Estimated by a model fitted to DFT

- rhombohedral TlErS$_2$(0001)/tetragonal La$_2$O$_2$Te(101) interface: ML-r²SCAN+rVV10 work of separation W$_{sep}$ 0.6 J/m^2
- orthorhombic Bi$_2$TeO$_6$(110)/trigonal SrGeTeO$_6$(11$\bar{2}$0) interface: ML-r²SCAN+rVV10 work of separation W$_{sep}$ 1.6 J/m^2
- hexagonal Ti$_2$GaN(0001)/hexagonal Lu(10$\bar{1}$1) interface: ML-r²SCAN+rVV10 work of separation W$_{sep}$ 3.3 J/m^2
- cubic K(100)/monoclinic GdTaO$_4$(001) interface: ML-r²SCAN+rVV10 (remark: this method failed a lab check: work of separation) work of separation W$_{sep}$ 0.8 J/m^2
- orthorhombic NiSb$_2$(010)/cubic ZrB$_{12}$(100) interface: ML-r²SCAN+rVV10 work of separation W$_{sep}$ 1.5 J/m^2
- orthorhombic Cu$_3$Al(001)/orthorhombic LaRh(010) interface: ML-r²SCAN+rVV10 work of separation W$_{sep}$ 2.4 J/m^2
- Pm-3m PrB6(111) on P63/mmc Na3As(0001): ML-r²SCAN+rVV10 (remark: this method failed a lab check: work of separation) work of separation W$_{sep}$ 0.5 J/m^2
- R-3m CdCl2(0001) on P42/mnm SnO2(101): ML-r²SCAN+rVV10 work of separation W$_{sep}$ 0.3 J/m^2
- rhombohedral Mo$_3$Te$_4$(10$\bar{1}$1)/cubic TbZn(110) interface: ML-r²SCAN+rVV10 work of separation W$_{sep}$ 1.9 J/m^2
- monoclinic Ir$_4$Si$_5$(001)/monoclinic Pt$_6$Si$_5$(001) interface: ML-r²SCAN+rVV10 work of separation W$_{sep}$ 3.5 J/m^2
- orthorhombic Nb$_2$B$_3$(010)/cubic CsH(100) interface: ML-r²SCAN+rVV10 (remark: this method failed a lab check: work of separation) work of separation W$_{sep}$ 1 J/m^2
- monoclinic As$_2$Te$_3$(001)/cubic LiI(111) interface: ML-r²SCAN+rVV10 work of separation W$_{sep}$ 0.3 J/m^2
- orthorhombic Sr$_2$SnS$_4$(010)/orthorhombic LaInO$_3$(100) interface: ML-r²SCAN+rVV10 work of separation W$_{sep}$ 0.9 J/m^2
- tetragonal Ta$_2$Se(001)/cubic ScNi$_2$(111) interface: ML-r²SCAN+rVV10 work of separation W$_{sep}$ 1.4 J/m^2